Rough figures, taken from calculations and perturbed at random

formula & case & theory & transition level ε(0/1+) measured down from the CBM [eV] \\
\hline
ferroelectric orthorhombic HfO$_{2}$ & H in an interstitial position next to a Ti substitutional on Hf & approximate hybrid DFT (HSE06) & 2.61 \\